Estimates, from a fitted model

Columns: ML-estimated total thermal conductivity [W/m·K]; ML-estimated fusion temperature [K]
Cs$_5$Se$_{23}$Sn$_{21}$: 0.500, 918
Ba$_2$TeO$_5$: 1.73, 1823
La$_2$InGaO$_6$: 3.70, 2046
LiY$_{0.19}$Lu$_{0.81}$F$_4$: 3.82, 1128
SnCuAsHS5: 1.11, 694
RuPb$_2$: 9.5, 992
BaNiSb: 11.7, 1335
Rb2NaBiCl6: 0.51, 844
CuPS2 (Pnma): 2.00, 806
SCoSn (F$\bar{4}$3m): 4.36, 1206
Yb$_2$Er$_2$Lu$_2$Sn$_6$O$_{21}$ (C2/m): 2.44, 2105
Zr$_{0.9}$Ti$_{0.1}$CoSb: 11.9, 1875
TlBSe2: 0.92, 909
Sr$_4$Zr$_3$Se$_{10}$: 0.85, 1638
Mn0.1Fe1.9O5S: 2.75, 1215
Al$_5$Ho$_3$O$_{12}$ garnet: 9.2, 2256
Li$_2$YLaF$_8$ (I4$_1$/a): 3.95, 1153
RbSmW$_2$O$_8$: 2.46, 1576
CrSnTe3: 1.20, 1003
ErFCl: 2.10, 1221
ScYb$_6$MoClO$_{12}$: 2.41, 2170
GeAlO$_2$: 58, 1501
ordered Zn$_2$Si$_{0.25}$Sn$_{0.75}$: 22.9, 685
SrAg$_2$SnSe$_4$ (I222): 0.51, 1109